Estimated by a model fitted to DFT

Fd-3m LaRu2(100) on Cmcm HfSi2(010); surrogate r²SCAN+rVV10; work of separation W_sep 4.2 J/m²
tetragonal Ti5Si4(001) deposited on cubic RbH(100); surrogate r²SCAN+rVV10 (remark: this method failed a lab check: work of separation); work of separation W_sep 1.1 J/m²